ML estimates for materials that may not exist (not first-principles results).

Task: estimate the ML-r2SCAN result for Ir3 Ni1 Zr8 (space group P4/mmm).
Answer: cohesive energy 6.55 eV/atom

Q: What does ML-r²SCAN+rVV10 with HSE06 band edges give for AgInSe2(101) on BaS(100)?
A: The conduction offset (film less substrate) is -1.52 eV.